Predictions of a model fitted to DFT

GaN(000-1) contacted by Ta2AlC
functional: ML-r2SCAN with HSE06 band edges
remark: this method failed a lab check
electron barrier: 0.9 eV